Rough figures, taken from calculations and perturbed at random.

Approximate PBE0 | a Ga dopant on a Zr site in monoclinic ZrO2 (#14) (remark: the host may rearrange around Ga_Zr(+1)) | transition level above valence band (+1/0) | 0.41 eV
The approximate r2SCAN number for the free energy of segregation to grain boundaries of a solid solution of germanium in tungsten at a temperature of 400 K is -1.39 eV.
This section concerns migration of the P_{As}–V_{As} pair in gallium arsenide GaAs (singly negative), whose migration barrier (in all three dimensions) in approximate HSE06 is 3.0 eV.
In this work, the binding energy (positive if they attract) (Fermi level at the host's own trapped hole's level) for the complex formed by a Sr dopant on a La site and an interstitial H atom in hexagonal La2O3 (#164) (remark: the host may rearrange around Sr_La–H_i(+1); the host may rearrange around Sr_La(+1)) at the approximate HSE06 level is 0.01 eV.
At the approximate r²SCAN+rVV10 with HSE06 band edges level, the valence offset (film less substrate) for a RbErO2(10-14) (R-3m)/InNbO4(110) (P2/c) heterostructure (remark: 4f levels left out) is about 0.92 eV.
Note on a Pd contact on AlGaN2(000-1) (remark: this method failed its lab check): electron barrier with approximate r²SCAN with HSE06 band edges is 1.9 eV.
If you need the segregation energy (from the interior of GaAs) for the Al0.5Ga0.5As/GaAs(001) heterostructure with an interfacial As atom replaced by Sb (areal density 0.78 × 10¹⁴ cm⁻²), approximate r2SCAN gives -0.05 eV.
Estimated binding energy (positive if they attract) (between neutral defects) for P on N's site next to a vacancy of N in wurtzite GaN (P63mc) (approximate HSE06): 0.7 eV.
Approximate HSE06 predicts the metastable transition level above valence band (-3/-4) for the complex formed by a C dopant on a Si site and an interstitial O atom in beta-Si3N4 (remark: C_Si–O_i(-4) can rearrange into a lower defect; some electrons of C_Si–O_i(-4) may be the host's own; C_Si–O_i(-4) may not be converged; C_Si–O_i can rearrange into a lower defect) to be 4.84 eV.
The approximate r²SCAN+rVV10 with HSE06 band edges functional places the electron barrier from the lower sheet into the upper for a vertical SnSe2/ZrSe2 heterostructure of monolayers at about -0.53 eV.
With the approximate r2SCAN functional, the segregation energy (from the interior of Si0.75Ge0.25) for Mg incorporated on Ge or Si sites at the boundary between the Si0.75Ge0.25 layer and the underlying Si(001) (areal density 0.84 × 10¹⁴ cm⁻²) (remark: the alloy is an ordered stand-in) works out to 0.1 eV.
In approximate HSE06, the binding energy (positive if they attract) (between neutral defects) associated with the complex formed by a Se dopant on a P site and an In vacancy in indium phosphide InP (remark: Se_P–v_In can rearrange into a lower defect; v_In(0) can rearrange into a lower defect; the host may rearrange around v_In(0); v_In can rearrange into a lower defect) is about 1.8 eV.
At the approximate HSE06 level, the binding energy (positive if they attract) (between neutral defects) for N on O's site next to a vacancy of O in monoclinic HfO2 (P21/c) is 3.30 eV.
According to approximate r²SCAN+rVV10 with HSE06 band edges, the electron barrier from the lower sheet into the upper for a vertical MoxW1−xTe2 (x = 0.5)/PtSeS heterostructure of monolayers equals about 1.23 eV.
According to approximate HSE06, the transition level above valence band (+3/+2) for N on O's site next to Zr on In's site in bixbyite In2O3 (Ia-3) (remark: N_O–Zr_In(+3) has rearranged away from the named sites) equals about 1.28 eV.
With approximate r2SCAN, the free energy of segregation to grain boundaries for a solid solution of hydrogen in molybdenum at a temperature of 600 K is -0.97 eV.
